Estimated by a model fitted to DFT

According to ML-HSE06, substitutional boron on the carbon sublattice paired with a nitrogen atom at an interstitial site in 4H-SiC has a binding energy evaluated at mid-gap of 1.24 eV.